These calculated values have been blurred a little, so none is exact

| compound | space group | system | functional | remark | result |
|---|---|---|---|---|---|
| WS2 | - | Br atom at an interstitial site in charge state +1, bulk 2H | approximate r2SCAN | - | rate-limiting migration barrier (within the (0 0 1) plane) 0.1 eV |
| CdTe | - | Cr interstitial in charge state +1, zinc-blende, unpaired electrons: 5 | approximate r2SCAN | The lowest form's or the saddle's largest moves, in the smaller cell and then in HSE06, add up to over 0.8 Å, so HSE06's value is less sure | rate-limiting migration barrier (in all three dimensions) 0.37 eV |
| HfO2 | P21/c | interstitial Sn diffusion, monoclinic, charge 0 | approximate HSE06 | - | hopping barrier for long-range diffusion (along [1 0 1]) 2.15 eV |
| ZrO2 | P21/c | C in interstitial configuration, q = +4, monoclinic | approximate r2SCAN | - | hopping barrier for long-range diffusion (along [0 0 1]) 0.84 eV |
| GaP | F-43m | Si migration by the vacancy mechanism, zinc-blende, on Ga's site, paired with a vacancy of Ga, charge -2 | approximate r2SCAN | - | migration barrier (in all three dimensions) 2.87 eV |
| Al2O3 | R-3c | Mg migration by the interstitial mechanism, corundum, charge +2 | approximate r2SCAN | - | migration energy (in all three dimensions) 2.43 eV |
| Al | Fm-3m | Ru_Al bound to a nearest-neighbour Al vacancy, fcc | approximate r2SCAN | - | rate-limiting migration barrier (in all three dimensions) 2.34 eV |
| SiGe | F-43m | Sn migration by the interstitial mechanism, ordered zinc-blende, charge 0 | approximate r2SCAN | - | activation energy for migration (in all three dimensions) 1.75 eV |
| AlN | P63mc | ruthenium migration by the interstitial mechanism, wurtzite, charge +1, unpaired electrons: 1 | approximate r2SCAN | r2SCAN's barrier changed by +0.38 eV from the smaller supercell to the larger, so it may not be converged in the cell's size; The lowest form's or the saddle's largest moves, in the smaller cell and then in HSE06, add up to over 0.8 Å, so HSE06's value is less sure | diffusion barrier (within the (0 0 1) plane) 1 eV |
| wurtzite BeO | - | interstitial B atom with charge +3 | approximate HSE06 | r2SCAN's barrier changed by +0.32 eV from the smaller supercell to the larger, so it may not be converged in the cell's size | migration barrier (in all three dimensions) 2.19 eV |
| fcc Au | - | Zr_Au–V_Au pair | approximate r2SCAN | - | migration barrier (in all three dimensions) 1.06 eV |
| GaN | - | W_i with charge +3, wurtzite, unpaired electrons: 1 | approximate r2SCAN | - | migration enthalpy (within the (0 0 1) plane) 1.22 eV |
| SnO2 | - | Au in interstitial configuration in the +3 charge state, rutile | approximate r2SCAN | - | long-range migration barrier (along [0 0 1]) 0.95 eV |
| rock-salt TiN | - | Al_Ti bound to a nearest-neighbour Ti vacancy | approximate r2SCAN | The lowest form has the vacancy as far from the guest as the definition allows, so they may repel, and be kept together only by the definition | long-range migration barrier (in all three dimensions) 4.1 eV |
| SnO | - | Hf interstitial [+2], tetragonal | approximate r2SCAN | r2SCAN's barrier changed by +0.37 eV from the smaller supercell to the larger, so it may not be converged in the cell's size; In r2SCAN a form with the displaced host atom further from the guest, or the host further rearranged, lies up to 0.5 eV below the lowest compact form | migration barrier (within the (0 0 1) plane) 2.52 eV |
| Y3Al5O12 | Ia-3d | Cl atom at an interstitial site carrying total charge +1, garnet | approximate r2SCAN | - | migration barrier (in all three dimensions) 1.85 eV |
| zinc-blende InP | - | diffusing Hf interstitials [+4] | approximate HSE06 | - | hopping barrier for long-range diffusion (in all three dimensions) 2.91 eV |
| ZrSiO4 | I41/amd | interstitial B atom with charge -1, zircon-type | approximate r2SCAN | - | activation energy for migration (in all three dimensions) 1.42 eV |
| SiC | P63mc | vacancy-mediated Ge diffusion, 4H, on Si's site, paired with a vacancy of Si, charge -2, unpaired electrons: 2 | approximate HSE06 | - | migration barrier (within the (0 0 1) plane) 3.2 eV |
| WSe2 | P63/mmc | P interstitial [0], bulk 2H, unpaired electrons: 1 | approximate r2SCAN | - | migration energy (within the (0 0 1) plane) 1.67 eV |
| MgO | - | Fe_i^0, rock-salt, unpaired electrons: 2 | approximate HSE06 | - | kinetic barrier to long-range diffusion (in all three dimensions) 0.18 eV |
| GaSb | - | H on interstitial sites with charge +1, zinc-blende | approximate r2SCAN | - | migration energy (in all three dimensions) 0.76 eV |
| ZnTe | - | Zr on interstitial sites, q = +1, zinc-blende, unpaired electrons: 3 | approximate r2SCAN | The search reached its limit of time before it had tried every likely hop, so a lower path is likelier than usual; If the spin changes on the way, to 1 unpaired electrons, the barrier in r2SCAN could be as low as 1.38 eV | migration enthalpy (in all three dimensions) 1.89 eV |
| ZnS | F-43m | Si migration by the vacancy mechanism, zinc-blende, on Zn's site, paired with a vacancy of Zn, charge 0 | approximate r2SCAN | - | activation energy for migration (in all three dimensions) 2.41 eV |